Learned estimates of DFT results for known or invented materials

| compound | method | remark | unrelaxed work of separation [J/m²] |
|---|---|---|---|
| NbZr3 on amorphous ZrO2 | ML-r2SCAN | a learned potential made the glass | 4.15 |
| NiSb on top of a-HfSiO4, interfacial oxygen 2 nm⁻² | ML-r2SCAN | a learned potential made the glass | 0.70 |
| crystalline Ti3Y on top of a-Al2O3 | ML-r2SCAN | a learned potential made the glass | 4.39 |
| AuTc on top of a-ZrO2, interfacial oxygen 4.5 nm⁻² | ML-r2SCAN | a learned potential made the glass | 2.52 |